Estimated by a model fitted to DFT

| Compound | Functional | Remark | Work of separation [J/m²] |
|---|---|---|---|
| Ti3InN(100) grown on PtSi(100) | surrogate r2SCAN+rVV10 | - | 3.4 |
| ThNi2(10-11) grown on Nb4O5(100) | surrogate r2SCAN+rVV10 | - | 3.02 |
| AuZn(100) grown on Tm(0001) | surrogate r2SCAN+rVV10 | - | 3.58 |
| Ce(111) on top of corundum-type Ga2O3(11−20) | surrogate r2SCAN+rVV10 | this method failed a lab check: a work of adhesion's change between two substrates | 2.75 |
| Ba3SnO(100) grown on cubic ZnS(110) | surrogate r2SCAN+rVV10 | this method failed a lab check: work of separation | 1.03 |
| Nb(110) on top of Al-ended Ti2AlN(0001) | surrogate r2SCAN+rVV10 | this method has passed no lab check, and failed one on pairs that react | 3.74 |
| Fm-3m Pt(111) on Pm-3m NiAl(110) | surrogate r2SCAN+rVV10 | - | 4.33 |
| Ta3AlC2(0001) grown on cubic CdS(111)A | surrogate r2SCAN+rVV10 | this method failed a lab check: work of separation | 2.51 |
| Hf3Al3C5(0001) grown on Cs2P3(001) | surrogate r2SCAN+rVV10 | this method failed a lab check: work of separation | 0.33 |
| NbSe3(001) grown on cubic PbTiO3(110) | surrogate r2SCAN+rVV10 | this method failed a lab check: work of separation | 0.61 |
| Fddd TiGe2(111) on Fm-3m Au(100) | surrogate r2SCAN+rVV10 | - | 2.01 |
| K2Te(110) grown on ilmenite-type CaSnO3(10-14) | surrogate r2SCAN+rVV10 | - | 0.89 |